Estimates, from a fitted model

Columns: ML-estimated Debye temperature θ_D [K]; ML-estimated volume per atom [Å³]; ML-estimated thermal conductivity [W/(m K)]
Ba2TeIr3S7: 216, 22, 2.2
HfIrSn: 247, 18.8, 8
Ba3ErF11H6O2: 285, 12.5, 1.1
NiZrO3: 559, 10.9, 6.0
Mg41Ir8: 325, 19.9, 22
Sr3La6Cr2CdSe16: 222, 26, 0.72
CaNiPF: 386, 15.0, 8
Rb2Ba3Se4: 171, 37, 1.1
CePtSb: 225, 25, 1.8
Li0.209Cu1.881Zn1.06Ge0.95Se4: 265, 22, 2.4
iron trihydride (FeH3): 734, 5.7, 17
cubic Ba0.92Ni4Sb8.83Sn3.17 (Im-3): 262, 23, 13
ScNi4Ge12: 372, 15.9, 15
CsK(PSe4)2: 146, 31, 0.67
BiRb: 111, 43, 0.9
K3HBr4: 168, 31, 1.3
Sr8Ga22.75Si23.25: 365, 21, 5.0
NbI0.2Cl0.8Pd2 (Fm-3m): 206, 17.3, 9
LuMnSn5: 225, 23, 12
Ta2V1.91Si2.09: 451, 14.6, 18
GdCoPO: 363, 15.0, 8
BaPr2ZnSe5: 227, 26, 0.76
Y6MnO12: 484, 13.3, 3.8
Pr3Sr: 143, 39, 9